Estimates only: a machine-learned model predicted what each named method would give, and no value below is a calculation or measurement. Some random noise has been added.

With ML-predicted r²SCAN, the best-site segregation energy (interface minus semiconductor interior) for the N_Si substitutional defect at the interface of a-Al₀.₆Nd₀.₄O₁.₅ on Si(001) (remark: an idealized interface; a learned potential made the glass) is -1.9 eV.
For a system consisting of one H atom in an interstitial position at the boundary between Ge(001) and a film of RhGe (remark: an idealized interface), the ML-predicted r²SCAN interfacial dopant segregation energy is -1.3 eV.
The ML-predicted r²SCAN value of the segregation energy (final minus initial energy as the dopant leaves the semiconductor interior for the best interface site) for a single vanadium interstitial at the Hf (hcp)/SiGe(001) interface (remark: an idealized interface) is about -2.65 eV.
With ML-predicted r²SCAN, the best-site segregation energy for Bi on a host lattice site at the boundary between Ge(110) and a film of Os (hcp) (remark: an idealized interface) is about -1.2 eV.
